# Learned estimates of DFT results for real and hypothetical materials

| Crystal | Symmetry | Theory | Result |
|---|---|---|---|
| Sc2IrPtSi4 | Amm2, No. 38 | ML-DFT-r2SCAN | luminous transmittance of a 10 nm thick film 26 % |
| Ba2NiZn3Au4 | P-4m2, No. 115 | ML-DFT-r2SCAN | width of the energy range where the principal components of Re ε differ in sign 0.00 eV |
| Rb2HfCl4 | P4/mmm, No. 123 | ML-r2SCAN+rVV10 shifted to the HSE06 gap | refractive index at 589 nm (E ⊥ c) 1.9 |
| Ga2Si3Ni4Sn3 | R3m, No. 160 | ML-DFT-r2SCAN | reflectance at 450 nm 55 % |
| Ba3CuO | Pm-3m, No. 221 | ML-r2SCAN+rVV10 | magnetic moment per atom 0.00 μB per atom |
| GeU2O6 | Cc, No. 9 | ML-DFT-r2SCAN | piezoelectric coefficient d33 maximized over crystal orientation 8 pC/N |
| AgAlTeSe | I212121 | ML-r2SCAN+rVV10 | estimated volumetric deformation potential of the energy gap -2.6 eV |
| Li2SrCr2Se5 | P2/c | ML-DFT-r2SCAN | hole polaron binding energy 36 meV |